Surrogate-model predictions

crystal; symmetry; system; functional; result
BN; F-43m; C on B's site next to Cl on N's site; ML-HSE06; binding energy, neutral complex from neutral partners 3.06 eV
β-Ga2O3; -; nearest-neighbor pair of interstitial oxygen and an extra, interstitial nitrogen atom; ML-HSE06; neutral complex dissociation energy 0.65 eV
alpha-quartz SiO2; P3221; H_i-K_i pair; estimated HSE06; binding energy evaluated at mid-gap -0.63 eV
zinc-blende ZnS; -; complex of a C_i interstitial and a Li atom at an interstitial site; ML-HSE06; Fermi-level-dependent binding energy at mid-gap 0.62 eV
hexagonal La2O3; -; one Zn atom in place of a host La atom paired with one K atom in an interstitial position at nearest-neighbour distance; estimated HSE06; binding energy (positive if they attract) (between neutral defects) 5.1 eV
bixbyite In2O3; -; first-neighbour pair formed by substitutional Si on the O site and Y substituting for In; ML-predicted HSE06; stabilization energy of the pair in Si_O(+4) + Y_In(0) → Si_O–Y_In(+4) 0.19 eV
cubic BAs; F-43m; nearest-neighbour configuration of Cu on the B sublattice and one Si atom in place of a host As atom; ML-predicted HSE06; pair binding energy (Cu_B(+1) + Si_As(-1) → Cu_B–Si_As(0)) 0.87 eV
anatase (TiO2); -; first-neighbour pair formed by an interstitial Fe atom and Cr at an interstitial site; ML-HSE06; neutral binding energy 0.32 eV
bixbyite Y2O3; -; first-neighbour pair formed by one Ga atom in place of a host Y atom and Sr substituting for Y; ML-HSE06; binding energy (positive if they attract) (between neutral defects) 0.77 eV
Cu2O; Pn-3m; Cl on O's site next to Zr on Cu's site; ML-HSE06; binding energy for E_F pinned at the valence band's top -0.51 eV
zincite (ZnO); -; Ge on Zn's site next to interstitial Na; ML-estimated HSE06; binding energy evaluated at the conduction band's bottom 0.08 eV
HfO2; Pca21; Be_Hf-Sr_Hf pair; ML-estimated HSE06; energy released by the reaction Be_Hf(-2) + Sr_Hf(-2) → Be_Hf–Sr_Hf(-4) -0.05 eV
cubic Sc2O3; Ia-3; Ti-on-Sc substitution paired with Zr on the Sc sublattice at nearest-neighbour distance; ML-HSE06; energy lowering upon pairing, Ti_Sc(-1) + Zr_Sc(+1) → Ti_Sc–Zr_Sc(0) 0.44 eV
cubic CaF2; -; Sn_Ca substitution next to a Ti atom occupying a Ca site; surrogate HSE06; binding energy (positive if they attract) (Sn_Ca(+2) + Ti_Ca(+1) → Sn_Ca–Ti_Ca(+3)) -0.28 eV
zinc-blende GaAs; F-43m; complex of aluminum in place of one gallium atom and yttrium on the gallium site; ML-HSE06; charge-neutral pair binding energy 0.01 eV
C; Fd-3m; H at an interstitial site directly beside the Co_i defect; ML-predicted HSE06; energy lowering upon pairing, Co_i(+1) + H_i(-1) → Co_i–H_i(0) 2.73 eV
monoclinic ZrO2; -; Li atom at an interstitial site beside C replacing an O atom; surrogate HSE06; binding energy evaluated at the host's own trapped hole's level -0.58 eV
zinc-blende SiGe; F-43m; Si vacancy paired with interstitial Na, an ordered alloy; surrogate HSE06; binding energy (positive if they attract) (between neutral defects) 1.49 eV
sapphire (Al2O3); -; 1NN complex of one Y atom in place of a host Al atom with a single F interstitial; surrogate HSE06; energy released by the reaction Y_Al(+1) + F_i(+1) → Y_Al–F_i(+2) 0.35 eV
bulk 2H-MoS2; -; substitutional Ga on the S sublattice paired with Y on the Mo site; ML-HSE06; fixed-charge binding energy for Ga_S(0) + Y_Mo(-1) → Ga_S–Y_Mo(-1) 0.69 eV
Si2N2O; Cmc21; 1NN complex of a single Cl atom replacing O with Zr occupying one Si site; ML-HSE06; binding energy (positive if they attract) (Fermi level at the conduction band's bottom) 0.05 eV
HfSiO4; I41/amd; Si substituting for Hf as a nearest neighbour of a single Fe atom replacing Hf; surrogate HSE06; binding energy (attraction positive) for Fe_Hf(+1) + Si_Hf(+1) → Fe_Hf–Si_Hf(+2) 0.03 eV
Si-I; -; substitutional F on the Si sublattice next to interstitial F; estimated HSE06; pair binding energy at total charge 0 2.82 eV
wurtzite AlN; P63mc; complex of the Nb-on-Al substitution and a single Ti atom replacing Al at nearest-neighbour separation; ML-estimated HSE06; binding energy (positive if they attract) (Nb_Al(+1) + Ti_Al(0) → Nb_Al–Ti_Al(+1)) 0.54 eV